# Predictions of a model fitted to DFT (not first-principles results)

Cu<sub>2</sub>ZnSiTe<sub>2</sub>Se<sub>2</sub> (space group Fmm2) by ML-DFT-r2SCAN -> G 29.0 GPa